According to ML-r²SCAN, HfTiTlAs (No. 186) has an ε2^inter(5 eV) of 9.9.

According to ML-r²SCAN, holmium tetraboride (HoB4) (No. 127) has an ε2^inter(5 eV) of 8.00.

According to ML-r²SCAN, Sc5Sb4As (I4/mmm) has an ε2^inter(5 eV) of 8.14.

According to ML-r²SCAN, CoAu2Si (P63/mmc) has an ε2^inter(5 eV) of 8.01.